Estimated by a model fitted to DFT

Within surrogate HSE06 hybrid DFT, the Be–Al complex (Be<sub>i</sub>–Al<sub>Si</sub>) in 4H-silicon carbide is found to have an E<sub>bind</sub> (positive if bound) for Al<sub>Si</sub> (q = -1) + Be<sub>i</sub> (q = +2) ⇌ (Al<sub>Si</sub>–Be<sub>i</sub>) (q = +1) of 1.57 eV. The Sn–O complex (SnHf–OHf) in baddeleyite-type hafnium oxide was studied in ML-HSE06 hybrid DFT (remark: shallow levels aren't counted), where its double donor level (2+/+) above E<sub>v</sub> equals 0.96 eV.